Surrogate-model predictions

## 4H-SiC, nearest-neighbor pair of an extra, interstitial C atom and Te replacing a C atom
estimated HSE06 results
complex binding energy with E_F at mid-gap: 0.71 eV

## monoclinic HfO2 [P21/c], substitutional N on the O site with substitutional Na on the Hf site as its nearest neighbour
estimated HSE06 results
binding energy (positive if they attract) (N_O(+1) + Na_Hf(-1) → N_O–Na_Hf(0)): 3.1 eV